These calculated values have been blurred a little, so none is exact

We ran approximate HSE06 on a nearest-neighbor pair of a Mg_Zr substitution and Cl in place of one O atom in monoclinic ZrO2 and found that its fixed-charge binding energy for Cl_O(0) + Mg_Zr(-2) → Cl_O–Mg_Zr(-2) is 1.28 eV. We ran approximate HSE06 on a H_i interstitial beside niobium substituting for hafnium in monoclinic HfO2 and found that its defect-pair binding energy for Nb_Hf(+1) + H_i(+1) → Nb_Hf–H_i(+2) is -0.37 eV. We ran approximate HSE06 on Hf on Al's site next to Hf on Al's site in sapphire (Al2O3) and found that its binding energy of the complex formed via Hf_Al(-1) + Hf_Al(0) → Hf_Al–Hf_Al(-1) is 1.56 eV.